Surrogate-model predictions

1. Hf(101̄1) with a ThTe(110) overlayer: surrogate r2SCAN+rVV10 ideal work of separation 2.38 J/m^2
2. Ta₂N(101̄0) with a TaSb₂(001) overlayer: surrogate r2SCAN+rVV10 ideal work of separation 3.92 J/m^2
3. CdTe(110) with a Pd₂Ge(101̄0) overlayer: surrogate r2SCAN+rVV10 (remark: this method failed a lab check: work of separation) ideal work of separation 1.26 J/m^2
4. V(100) with a TaAs(103) overlayer: surrogate r2SCAN+rVV10 ideal work of separation 3.62 J/m^2
5. SiS₂(100) with a Ru(0001) overlayer: surrogate r2SCAN+rVV10 (remark: this method failed a lab check: work of separation) ideal work of separation 2.07 J/m^2
6. ZrGe₂(021) with a PtGe₂(010) overlayer: surrogate r2SCAN+rVV10 ideal work of separation 1.71 J/m^2
7. MnPt(001) with a MnIr(112) overlayer: surrogate r2SCAN+rVV10 ideal work of separation 4.02 J/m^2
8. Cs(110) with a CaTi₂O₄(021) overlayer: surrogate r2SCAN+rVV10 ideal work of separation 0.79 J/m^2
9. interface between Pt(001) and Ti-ended 312 MAX-type Ti₃AlC₂(0001): surrogate r2SCAN+rVV10 (remark: this method has passed no lab check, and failed one on pairs that react) ideal work of separation 6.69 J/m^2
10. P4/nmm ZrS(001) on Pm-3m MgAg(110): surrogate r2SCAN+rVV10 ideal work of separation 0.83 J/m^2
11. Os(0001) on V-ended V2AlC(0001) (211 MAX structure): surrogate r2SCAN+rVV10 (remark: this method has passed no lab check, and failed one on pairs that react) ideal work of separation 6.23 J/m^2
12. Nb₂GaC(0001) with a monoclinic MoTe₂(001) overlayer: surrogate r2SCAN+rVV10 ideal work of separation 2.11 J/m^2
13. Ba₂ZnBi₂(010) with a SiO₂(110) [I4̄2d] overlayer: surrogate r2SCAN+rVV10 ideal work of separation 1.76 J/m^2
14. interface between Ca(111) and wurtzite-type ZnO(112̄0): surrogate r2SCAN+rVV10 (remark: this method failed a lab check: a work of adhesion's change between two substrates) ideal work of separation 2.01 J/m^2
15. RuAl(100) with a Tc(101̄0) overlayer: surrogate r2SCAN+rVV10 ideal work of separation 5.34 J/m^2
16. MoN(101̄0) with an InTe(100) overlayer: surrogate r2SCAN+rVV10 ideal work of separation 1.29 J/m^2